Properties predicted by machine learning for real and hypothetical materials.

BaMo2O7 (space group P21), (101) surface by ML-r2SCAN meta-GGA -> filled surface-state level above Ev 0.32 eV
orthorhombic Ca₂O₄Pb (space group Pbam, #55), (110) face by ML-r2SCAN meta-GGA -> filled surface-state level above Ev 0.39 eV
Cs3In2Br9 (space group P63/mmc), (10-10) surface by ML-r2SCAN+U+rVV10 -> filled surface-state level above Ev 0.16 eV
Th2Ge2PtSe7 (space group P31m), (0001) surface by ML-r2SCAN meta-GGA -> filled surface-state level above Ev 0.15 eV
cubic Ca₂NiO₆Te (space group Fm3̄m, #225), (111) face by ML-r2SCAN+U -> filled surface-state level above Ev 0.22 eV
rhombohedral B₆CaMg₂O₁₂ (space group R3̄c, #167), (112̄0) face by ML-r2SCAN meta-GGA -> filled surface-state level above Ev 0.9 eV
orthorhombic Ca₂GeO₄ (space group Pnma, #62), (201) face by ML-r2SCAN meta-GGA -> filled surface-state level above Ev 0.6 eV
monoclinic CaFO₃P (space group P2₁/c, #14), (111) face by ML-r2SCAN meta-GGA -> filled surface-state level above Ev 0.28 eV
hexagonal CdMg₄O₁₃Sm₂V₂ (space group P6₃/mmc, #194), (101̄0) face by ML-r2SCAN meta-GGA -> filled surface-state level above Ev 0.42 eV
monoclinic HfMoO₅ (space group C2/c, #15), (110) face by ML-r2SCAN meta-GGA -> filled surface-state level above Ev 0.34 eV
LaGd3Cr2O12 (space group P212121), (120) surface by ML-r2SCAN meta-GGA -> filled surface-state level above Ev 0.45 eV
monoclinic C₁₂H₁₀MgO₅Se (space group C2/c, #15), (021) face by ML-r2SCAN+rVV10 -> filled surface-state level above Ev 0.37 eV
CrSiMoO7 (space group P-1), (010) surface by ML-r2SCAN+U -> filled surface-state level above Ev 0.21 eV
rhombohedral Nb₂O₁₁P₂Ra (space group R3̄c, #167), (011̄14) face by ML-r2SCAN meta-GGA -> filled surface-state level above Ev 1.2 eV
rhombohedral O₆PbRa₂Th (space group R3̄, #148), (101̄1) face by ML-r2SCAN meta-GGA -> filled surface-state level above Ev 0.30 eV
tetragonal Cu₃MgO₄ (space group P4₂/m, #84), (001) face by ML-r2SCAN meta-GGA -> filled surface-state level above Ev 0.17 eV